These calculated values have been blurred a little, so none is exact

compound; space group; case; method; remark; result
2H-AlN; -; sulfur dopant on a nitrogen site complexed with a silicon dopant on an aluminum site; approximate HSE06; at or just beyond a band edge in HSE06; (2−/0) level's depth below the conduction band minimum -0.38 eV
ZB GaAs; -; carbon dopant on an arsenic site complexed with a copper dopant on a gallium site; approximate HSE06; -; (3−/2−) level's depth below the conduction band minimum 0.53 eV
corundum (Al₂O₃); -; gallium dopant on an aluminum site complexed with an oxygen self-interstitial; approximate HSE06; -; (0/1+) level's depth below the conduction band minimum 6.37 eV
HfZrO₄; Pc; carbon dopant on an oxygen site complexed with a scandium dopant on a hafnium site, an ordered alloy; approximate HSE06; -; (3−/1−) level's depth below the conduction band minimum 1.72 eV
monoclinic HfO2; P21/c; Ta on Hf's site next to interstitial N; approximate HSE06; Ta_Hf–N_i can rearrange into a lower defect; (3+/4+) level's depth below the conduction band minimum 4.72 eV
hexagonal La₂O₃; P3̄m1; silicon dopant on a lanthanum site complexed with an oxygen self-interstitial; approximate HSE06; the host may rearrange around Si_La–O_i(-3); (3−/1−) level's depth below the conduction band minimum 0.33 eV
beta-Ga₂O₃; C2/m; calcium dopant on a gallium site complexed with a gallium monovacancy; approximate HSE06; "Ca_Ga–v_Ga(0) can rearrange into a lower defect; Ca_Ga–v_Ga can rearrange into a lower defect"; (1−/0) level's depth below the conduction band minimum 1.93 eV